Predictions of a model fitted to DFT for known or invented materials (not calculations):

Formula  Symmetry  Case  Method  Ionization potential [eV]
CsMg₂NaP₂  P4mm, No. 99  (001) surface  ML-r2SCAN+rVV10  1.56
strontium zirconium trioxide (SrZrO₃)  R3c, No. 161  (11-20) surface  ML-r2SCAN meta-GGA  6.07
Cs₂Cu₂Li₄O₂S₄Zr  P-1, No. 2  (010) surface  ML-r2SCAN+rVV10  2.24
BiInSe  Pnma, No. 62  (100) surface  ML-r2SCAN meta-GGA  5.36
diiron trioxide (Fe₂O₃)  P-3, No. 147  (0001) surface  ML-r2SCAN+rVV10  5.63
SrY2F8  C2/m  (100) surface  ML-r2SCAN meta-GGA  9.09
AsNiO₃  P-31m, No. 162  (0001) surface  ML-r2SCAN+U  5.73
Ca₂Ge₂HfO₁₀Ti  P-1, No. 2  (1-10) surface  ML-r2SCAN meta-GGA  6.69
CaTiO3  C2/m  (10-1) surface  ML-r2SCAN meta-GGA  6.28
GeO2  P21/c  (-111) surface  ML-r2SCAN meta-GGA  8.23
BaLaNb2O3N3  Pmc21  (100) surface  ML-r2SCAN meta-GGA  3.21
AlO₄W  C2/m, No. 12  (100) surface  ML-r2SCAN+U+rVV10  6.44